compound; space group; system; functional; remark; result
Ca2Pd4Ge3(010); Cmce, no. 64; -; ML-r2SCAN; -; surface formation energy 1.02 J m⁻²
Ca2NiGe3B3W; P63/mmc, no. 194; -; ML-r2SCAN; -; Drude plasma frequency 3.21 eV
Y2Pd2O7; C2/m, no. 12; -; ML-HSE06; -; ε∞ 5.37
AgNbO3/Sr0.5Pb0.5Sn0.25Ti0.75O3 interface, strained to LaScO3 (001); -; -; an ML model of a dielectric-dependent hybrid+SOC; this method failed a lab check; valence-band offset (first layer minus the second layer) 0.05 eV
Ge15Te8Se3S4; Imm2; -; ML-r²SCAN+rVV10; -; bulk modulus 37.3 GPa
Ba8Zn3Au; R-3m; -; ML-r²SCAN+rVV10; -; bulk modulus 12.9 GPa
Y4HfZrMn2Se12; Fmm2, no. 42; one manganese and one zirconium atom with their lattice sites swapped, charge: 0; ML-r2SCAN; -; energy cost of swapping two nearby atoms 0.66 eV
Zn2MnAs2O8; C2/c; Zn migration by the interstitial mechanism, charge: 2, path: the easiest; ML-HSE06 on a learned potential's paths; -; Em 0.78 eV
CsTaTe3; P63mc, no. 186; -; ML-r²SCAN+rVV10; -; formation energy per atom -0.71 eV atom⁻¹
SrMn(SO4)2; R-3, no. 148; -; ML-HSE06; -; ε∞ 2.73
La3YSb4Te4; C2/c; -; ML-r²SCAN+rVV10; -; bulk modulus 57 GPa
PtAl2Se4; P-3m1, no. 164; neutral Se vacancy defect (VSe), selenium-rich environment; ML-r²SCAN+rVV10; -; defect formation enthalpy ΔHf 2.35 eV
KTaO3; R3c, no. 161; one potassium and one tantalum atom with their lattice sites swapped, charge: 0; ML-r2SCAN; -; energy cost of swapping two nearby atoms 6.07 eV
PtGa5; I4/mcm, no. 140; one gallium and one platinum atom with their lattice sites swapped, charge: 0; ML-r2SCAN; -; energy cost of swapping two nearby atoms 1.31 eV
Fm-3m LaTe(100) on Pnma LaRhO3(001); -; -; ML-r²SCAN+rVV10 with HSE06 band edges; this method failed a lab check; Schottky barrier height for electrons 0.87 eV
RhPb2 on Si(001); -; -; ML-r2SCAN; -; interface energy per unit area 0.17 J m⁻²